Neural-network predictions for known or invented materials:

At the ML-HSE06 + spin-orbit coupling level, the Si1−xGex (x = 0.375)/In0.375Al0.5Ga0.125P0.9375Sb0.0625 heterojunction (substrate: GaAs(001)) (remark: this method failed a lab check) shows an electron barrier from Si0.625Ge0.375 into In0.375Al0.5Ga0.125P0.9375Sb0.0625 of 0.4 eV. At the ML-DFT-r2SCAN level, Zr3V in contact with a-HfO2 (remark: a learned potential made the glass; this method failed a lab check) shows an effective workfunction Φ_eff of 3.5 eV. According to ML-r²SCAN with HSE06 band edges, an Al_Zn center in K2Zn2Mo3O12 (P2_1/c) (at the chemical potential limit most favorable to the defect) (remark: further charges may be stable) has a midgap formation energy of -0.2 eV. According to ML-r²SCAN+rVV10, YPSe3S(001) surface (P-1) has a surface formation energy of 0.1 J m⁻². According to an ML model of a dielectric-dependent hybrid + spin-orbit coupling, the BiAlxSc1−xO3 (x = 0.5)/Ba0.5Sr0.5Sn0.5Ti0.5O3 heterojunction (substrate: AgNbO3(001)) (remark: this method failed a lab check) has a hole barrier from BiAl0.5Sc0.5O3 into Ba0.5Sr0.5Sn0.5Ti0.5O3 of 1.0 eV. At the ML-DFT-HSE06 level, BeIn2SiO6(010) surface (P2_1/c) (from the bulk band edges) shows an E_vac − E_VBM of 8.3 eV. According to ML-DFT-r2SCAN, AlV2 (P6_3/mmc) has a plasma energy of 2.5 eV. According to an ML model of the study of a defect (r²SCAN, against HSE06's band edges), a Mn_i center in SnTi2Se6 (C2/c) (remark: further charges may be stable) has a defect formation enthalpy at mid-gap EF under the growth conditions most favourable to the defect of -0.1 eV. At the ML-DFT-r2SCAN level, a neutral v_S center in Ag2MgSiS4 (Pc) (S-rich) shows a formation energy of 2.7 eV. At the ML-r²SCAN+rVV10 level, a (0001) slab of rubidium hexachlorostannate(IV) (R-3) shows an E_vac − E_VBM of 7.2 eV. According to ML-r²SCAN with HSE06 band edges, a P_As center in MgSiAsP (Cc) (at the chemical potential limit most favorable to the defect) (remark: further charges may be stable) has a midgap formation energy of 0.0 eV. According to ML-r²SCAN+U, MgNi2AsO6 (P1) has a G of 93 GPa. According to ML-r²SCAN+rVV10, C12H9BrN2O2S (P-1) has a G of 5 GPa. According to ML-DFT-r2SCAN, ScZrSi2(104) surface (Amm2) has an electron work function of 4.0 eV. At the ML-r²SCAN+rVV10 level, ordered ZnTe0.6Se0.4 (P-4m2) (remark: without LO-TO splitting) shows a top zone-centre optical mode of 216 1/cm. According to ML-RPBE, the (221) surface of Ti6AsRu8S2 (Cmcm) has an E_ads(N) from RPBE of -1.3 eV. At the ML model of a learned potential level, Sc13.7Si12.3Ta8.2O65.8 glass shows a mass density ρm of 4.3 g/cm3. At the ML-HSE06 + spin-orbit coupling level, AlAs0.625P0.1875Sb0.1875/InAs0.1875P0.8125 on GaSb(110) (remark: this method failed a lab check) shows a hole barrier from AlAs0.625P0.1875Sb0.1875 into InAs0.1875P0.8125 of 0.2 eV. According to ML-DD-RSH-CAM, N on O's site in Li6Ho(BO3)3 (P21/c) (remark: further charges may be stable; 4f levels left out) has an ε(0/−1) − Ev of 4.3 eV. At the ML-DFT-r2SCAN level, the (041) surface of ZrGe2O6 (Cmmm) shows an E_vac − E_VBM of 7.7 eV. According to ML-DFT-r2SCAN, an amorphous SiO2/HfO2 gate stack with 3.6×10¹⁴ cations/cm² in its 50% Nb–50% Zr oxide dipole layer (remark: a learned potential made the glass; this method failed a lab check; the HfO2 is largely crystalline) has a threshold-voltage change (ΔVTH) of -0.11 V. According to ML-DFT-r2SCAN, crystalline NbTaC2 in contact with a-ZrO2, interfacial oxygen 2 nm⁻² (remark: a learned potential made the glass) has an unrelaxed W_sep of 3.7 J m⁻². According to ML-DFT-r2SCAN, BaPuO2N(115) surface (P4/mmm) (from the bulk band edges) has an E_vac − E_VBM of 3.4 eV. According to ML-r²SCAN+rVV10, bilayer CoSe2Cl (remark: this method failed a lab check) has an ideal work of separation of 0.37 J m⁻².